Predictions of a model fitted to DFT for real and hypothetical materials:

orthorhombic Ba2Ag5Al5 in #47 by ML-r2SCAN meta-GGA -> interband contribution to ε2 at 0.5 eV 49
triclinic Al3Si10Ir4Pt6Se2 in #1 by ML-r2SCAN meta-GGA -> interband contribution to ε2 at 0.5 eV 21.0
monoclinic Li3CaNb2Zn3Ga8 in #6 by ML-r2SCAN meta-GGA -> interband contribution to ε2 at 0.5 eV 46
orthorhombic SrFeGe6 in #38 by ML-r2SCAN meta-GGA -> interband contribution to ε2 at 0.5 eV 54
orthorhombic Cu4ZnSi in #63 by ML-r2SCAN meta-GGA -> interband contribution to ε2 at 0.5 eV 83
orthorhombic Mg5ZrSn6 in #71 by ML-r2SCAN meta-GGA -> interband contribution to ε2 at 0.5 eV 102
tetragonal Sr2CaPd3Bi4 in #115 by ML-r²SCAN+rVV10 -> interband contribution to ε2 at 0.5 eV 55
orthorhombic In3SiPd6 in #59 by ML-r2SCAN meta-GGA -> interband contribution to ε2 at 0.5 eV 82
Au6BS5 in C2/m by ML-r2SCAN meta-GGA -> interband contribution to ε2 at 0.5 eV 12.7
Sc6AgAs2 in P-62m by ML-r2SCAN meta-GGA -> interband contribution to ε2 at 0.5 eV 32.5
Ba2AuAl3Sn4 in P-4m2 by ML-r2SCAN meta-GGA -> interband contribution to ε2 at 0.5 eV 36.5
BaAcMnAl2 in Pban by ML-r2SCAN meta-GGA -> interband contribution to ε2 at 0.5 eV 34.1